# Machine-learning estimates for real and hypothetical materials (not first-principles results)

Within ML-r²SCAN, orthorhombic KNH2 in Fddd is found to have a hole mass of 2.53 m_e. orthorhombic CuAsSeS in I2_12_12_1 was studied in ML-r²SCAN, where its hole mass equals 0.78 m_e.